| Crystal | Space group | Functional | Remark | Estimated bandgap [eV] |
|---|---|---|---|---|
| Bi4OTe3ICl3 | P3m1 | ML-HSE06 | - | 1.5 |
| Na2Sn3F8 | C2/m | ML-HSE06 | - | 4.2 |
| LaFeTe | F-43m | ML-HSE06 | - | 0.2 |
| Dy2CClF | P3m1 | ML-HSE06 | 4f levels left out | 1.8 |
| MgV2O(PO4)2 | Pnma | ML-HSE06 | - | 2.5 |
| Cs2MnVS4 | Fddd | ML-HSE06 | - | 1.7 |
| AcLa3NpAlO10 | Pc | ML-HSE06 | - | 3.0 |
| Be3ZnTe4 | I-42m | ML-HSE06 | - | 2.7 |